| compound | functional | remark | hole barrier [eV] |
|---|---|---|---|
| YGe on 6H-SiC(0001) | ML-r2SCAN with HSE06 band edges | this method failed a lab check | 2.0 |
| CdTe (001) with a RhPb2 overlayer | ML-r2SCAN with HSE06 band edges | this method failed a lab check | 0.9 |
| ZnO (0001) with a VNi2Ga overlayer | ML-r2SCAN with HSE06 band edges | this method failed a lab check | 3.1 |
| Ti2Ga3 on AlN(0001) | ML-r2SCAN with HSE06 band edges | this method failed a lab check | 3.1 |
| Si (110) with a NbC overlayer | ML-r2SCAN with HSE06 band edges | this method failed a lab check | 0.7 |
| β-Ga2O3 (001) with a VIr3 overlayer | ML-r2SCAN with HSE06 band edges | this method failed a lab check | 3.6 |
| Si (110) with a RhGe overlayer, with interfacial In | ML-r2SCAN with HSE06 band edges | this method failed a lab check | 0.5 |
| ScNi on ZnTe(001) | ML-r2SCAN with HSE06 band edges | this method failed a lab check | 1.1 |